Surrogate-model predictions

Formula, Functional, Remark, Work of separation [J/m²]
AgMg(110) bonded to TaN-terminated Ta2N(−12−11), surrogate r2SCAN+rVV10, "this method has passed no lab check, and failed one on pairs that react", 2.31
Fm-3m CeO2(111)/I4_1/a CaMoO4(112) stack, surrogate r2SCAN+rVV10, -, 1.37
Fm-3m Xe(110) on F-43m GaAs(100), surrogate r2SCAN+rVV10, -, 0.17
P-6m2 WN(0001)/Im-3m Li(100) stack, surrogate r2SCAN+rVV10, -, 4.23
P-4m2 HgCdTe2(100) [zincblende (110)] on R-3 MgPdF6(01-12), surrogate r2SCAN+rVV10, -, 0.56
Pm-3m SrZrO3(110)/P6_3/mmc WSe2(0001) stack, surrogate r2SCAN+rVV10, -, 0.35
Fm-3m HfN(100)/Cmcm Hf3AlN(001) stack, surrogate r2SCAN+rVV10, -, 2.66
P6_3/mmc Ti2AlN(0001)/Im-3m Fe(111) stack, surrogate r2SCAN+rVV10, -, 4.39
P6_3/mmc V2GaC(0001)/R-3c GaF3(10-14) stack, surrogate r2SCAN+rVV10, this method failed a lab check: work of separation, 2.64
Fm-3m Be2C(111)/Pnma Ca2Sn(100) stack, surrogate r2SCAN+rVV10, -, 0.72
Bi(0001) bonded to Ta2O5(110), surrogate r2SCAN+rVV10, this method failed a lab check: a work of adhesion's change between two substrates, 0.43
R-3m Pt3Te4(0001)/F-43m AlP(111)B stack, surrogate r2SCAN+rVV10, this method failed a lab check: work of separation, 0.35
P6_3/mmc Co(10-10)/Fm-3m ThN(100) stack, surrogate r2SCAN+rVV10, -, 2.95
P6_3/mmc Er(0001)/F-43m SiC(110) stack, surrogate r2SCAN+rVV10, this method failed a lab check: work of separation, 3.75
P63/mmc Co(10-10) on P63/mmc Tc(0001), surrogate r2SCAN+rVV10, -, 4.71
Fm-3m ThSe(100)/P4/nmm LaSF(001) stack, surrogate r2SCAN+rVV10, this method failed a lab check: work of separation, 1.38
Fm-3m NdSe(100)/Pnma Sr2Ge(001) stack, surrogate r2SCAN+rVV10, this method failed a lab check: work of separation, 0.76
Pnma NiSi(001) on Fm-3m TbTe(100), surrogate r2SCAN+rVV10, -, 1.56
Pm-3m NdB6(111)/Pm-3m SmRh(111) stack, surrogate r2SCAN+rVV10, -, 2.72
P21/m HfSe3(001) on Pm-3m SrTiO3(110), surrogate r2SCAN+rVV10, -, 0.39
P6_3/mmc Ti2InN(0001)/Cmce KO(111) stack, surrogate r2SCAN+rVV10, this method failed a lab check: work of separation, 0.47
Cmcm YSi(111)/R-3m YOF(0001) stack, surrogate r2SCAN+rVV10, this method failed a lab check: work of separation, 0.69
P6/mmm ZrB2(10-11)/I-4 Ni3P(110) stack, surrogate r2SCAN+rVV10, -, 3.12
P6_3/mcm Y5Ge3(10-10)/Pnma ThS2(100) stack, surrogate r2SCAN+rVV10, this method failed a lab check: work of separation, 2.17
Pm-3m NdZn(100) on Pm-3n W(110), surrogate r2SCAN+rVV10, -, 3.73
P4/nmm TaMoN(001)/P-4m2 InGaSb2(100) [zincblende (110)] stack, surrogate r2SCAN+rVV10, this method failed a lab check: work of separation, 0.88
C2/c Cu6Sn5(001)/Fm-3m LiCl(100) stack, surrogate r2SCAN+rVV10, this method failed a lab check: work of separation, 0.37
Pm-3m ScPt(110) on Pmmn TaNi3(100), surrogate r2SCAN+rVV10, -, 3.68
Cmc2_1 K2S3(010)/I-42m NiSi3P4(100) stack, surrogate r2SCAN+rVV10, -, 0.97
Cu(001) bonded to HfN(001), surrogate r2SCAN+rVV10, "this method has passed no lab check, and failed one on pairs that react", 2.74
La(111) on C-ended WC(0001) (tungsten carbide structure), surrogate r2SCAN+rVV10, "this method has passed no lab check, and failed one on pairs that react", 5.26
I4/mmm Mn2Au(001)/P6/mmm ZrB2(0001) stack, surrogate r2SCAN+rVV10, -, 4.74